Estimates, from a fitted model

For each compound: ML-estimated highest optical phonon frequency [cm⁻¹]; ML-estimated room-temperature thermal conductivity [W/(m K)]; ML-estimated volume per atom [Å³ per atom]
Gd1.85Tb0.15O3, 602 3.8 15.7
Cs2Ca2O3, 489 1.4 22
Ag1.94Cu0.06WO4, 921 0.79 14.4
RbPd2S3, 400 2.3 24
AgVTe2, 242 0.9 24
MnSiS3, 607 2.9 20
NaTaTe3, 216 0.64 30
Pr2ZnS4, 355 1.4 23
Cs2B4O7, 1518 2.5 14.6
SrHo2MgO5, 682 2.1 13.2
BaZrPt2O7, 720 4.8 14.0
KNbSi3S9, 644 1.1 24
RbNa2Ni17 (Fd-3m), 335 38 13.0
Lu3CdNiF13, 590 1.7 12.5
KB6C (Amm2), 1303 26 9.9
Yb(HS)3, 2071 2.1 15.4